Learned estimates of DFT results for real and hypothetical materials (not simulated directly)

Calculations on rhombohedral Pb$_{2}$LiNaCl$_{6}$ (space group R3, No. 146) with ML-r2SCAN+rVV10 shifted to the HSE06 gap yield a static refractive index n(0) of 1.92.
With ML-DFT (r2SCAN), we obtain for Dy3YZr8Al3Au (space group I-4m2) an ε$_{2}$ at 1.5 eV excluding the intraband (Drude) term of 28.1.
With ML-DFT (r2SCAN), we obtain for a neutral Ti vacancy in orthorhombic AlNi$_{2}$Ti$_{3}$ (space group Pmc2$_{1}$, No. 26) (titanium chemical potential at its upper limit) an unrelaxed defect formation energy of 2.60 eV.
With ML-DFT (r2SCAN), we obtain for monoclinic NiCuV$_{2}$O$_{7}$ (space group C2/m, No. 12) (evaluated at temperature T = 300 K) a four-phonon share of heat-carrying phonon scattering in per cent of 14.9.
With ML-DFT (r2SCAN), we obtain for rhombohedral Sn$_{2}$PtBa (space group R-3m, No. 166) a solar absorptance of an opaque sample of 52.3 %.
Calculations on cubic Rh$_{2}$CuS$_{4}$ (space group Fd-3m, No. 227) with ML-r2SCAN and HSE06 yield an index of refraction of 3.76.
With ML-DFT (r2SCAN), we obtain for KZr2AsN2 (space group P-3m1) (at 300 K) a 90% thermal conductivity accumulation frequency of 221 cm^-1.
Calculations on Tl(0001) in contact with WSi$_{2}$(001) with ML-r2SCAN+rVV10 (remark: this method failed a lab check) yield a W$_{ad}$ (capped at 2γ_metal) of 0.93 J/m².
With ML-DFT (r2SCAN), we obtain for Ba4CaY3O12 (space group Im-3m) a T$_{vis}$ of a 10 nm film of 97 %.
Calculations on tetragonal Be$_{2}$Ti$_{2}$Si (space group I4/mmm, No. 139) with ML-DFT (PBEsol) yield an atomic volume of 12.4 Å³/atom.
Calculations on the cubic TiIr$_{3}$(110)/rhombohedral Sb$_{2}$Te$_{2}$Se(0001) contact with ML-r2SCAN+rVV10 with HSE06 band edges (remark: this method failed a lab check) yield a p-type barrier height of 0.30 eV.
With ML-r2SCAN+rVV10, we obtain for triclinic Mo$_{4}$TaS$_{10}$ (space group P1, No. 1) a formation energy per atom including spin-orbit coupling of -0.98 eV/atom.